monolayer GeSe on Bi(0001) by ML-r2SCAN+rVV10 => unrelaxed work of separation 0.40 J/m²
NbSe$_{2}$ contact to monolayer MoSi$_{2}$N$_{4}$ by ML-r2SCAN+rVV10 => unrelaxed work of separation 0.30 J/m²